Estimates, from a fitted model

# ML-estimated low-frequency dielectric constant; ML-estimated formation enthalpy [eV/atom]; ML-estimated bulk modulus [gigapascals]; ML-estimated band gap E_g [eV]; ML-estimated thermal conductivity [W m⁻¹ K⁻¹]
NaMnAs₃Cl₁₂ 6.8 -1.03 13.9 3.3 0.72
Gd2MgGeBr2Cl2 12 -1.88 33.5 1.5 1.07
cubic VS₂F (Pm3̄m) 13 -1.47 33.7 1.1 2.72
cubic Ag₀.₆Li₀.₄F (Fm3̄m) 10 -1.91 65 3.7 1.39
TiZnIn₂O₈ 16 -1.89 152 3.3 2.57
SrMg₂As₂O₈ 9 -2.46 71 5.2 2.08
Li₃MnO₅ 9 -1.81 58 1.9 3.38
Y₉ZnRe₃CO₂₇ 16 -2.98 130 2.9 2.20
Se3SiZn 11 -0.70 38.8 2.7 1.70
GaCo2BO5 10 -1.95 149 3.1 3.91
Ba₂LaVO₆ 19 -3.21 80 3.3 1.70
La1.88Ga0.12MgSnO6 20 -3.13 149 4.8 3.71
PTeF₅ 7.1 -2.29 13.5 4.3 1.25
S₇V₂Zn₂ 12 -0.82 40.3 1.3 1.76
Sr₃LuNb₃O₁₂ 34 -3.28 128 4.2 1.12
RePbIO4 14 -1.43 21.3 2.7 1.16
Hg₂YTaO₆ 23 -2.30 131 3.1 1.60
RbRu₂Br₇ 6.4 -0.77 13.3 1.4 0.72
La₀.₂₃Zn₀.₇₇MnO₃ 21 -2.15 202 1.5 3.43
NaMgNbO₄ 11 -2.84 107 4.5 2.46
Sr3Tm4ZnSb2S15 16 -1.69 55 2.2 0.78
Zn2SeO4 9 -1.45 53 4.3 1.78
RbNdP₂O₇ 8 -2.99 47.8 6.7 1.16
Ba₅Ta₂Nb₂S₁₅ 37 -1.70 49.7 1.3 0.53